Machine-learning estimates, not calculations

* m-hafnia, defect pair of manganese at an interstitial site and the hafnium self-interstitial: estimated HSE06 (remark: shallow levels aren't counted) transition level below conduction band (+4/+3) 2.8 eV
* θ-aluminum oxide [C2/m, No. 12], defect pair of a phosphorus dopant on an oxygen site and a lanthanum dopant on an aluminum site: ML-HSE06 (remark: shallow levels aren't counted) transition level below conduction band (+4/+3) 5.97 eV
* β-Ga2O3 [C2/m], Ge on Ga's site next to interstitial Cl: ML-predicted HSE06 (remark: shallow levels aren't counted) transition level above valence band (+1/0) 3.06 eV